Estimates, from a fitted model

The ML-estimated melting temperature T_m of FePtAs is 867 kelvin (room temperature).